Machine-learning estimates for materials that may not exist

We ran an ML model of the study of adsorption in HSE06+D4 (starting from r2SCAN's structures) on a (1 1 1)-oriented surface of MnZn3 (space group Pm-3m) and found that its HSE06-D4 adsorption energy of CO is -1.13 eV. We ran ML-RPBE on the (015) surface of Sr3Pd4As4 (space group Immm) and found that its DFT-RPBE adsorption energy E_ads of O is 0.06 eV. When a (0 1 0)-oriented surface of GeSe2 (space group Fdd2) is calculated with an ML model of the study of adsorption in HSE06 (starting from r2SCAN+rVV10's structures), the ΔE_ads(CO) at the HSE06 level is -0.08 eV. We ran ML-RPBE on the (017) surface of Zr3Au4 (space group Immm) and found that its DFT-RPBE adsorption energy E_ads of O is -2.22 eV.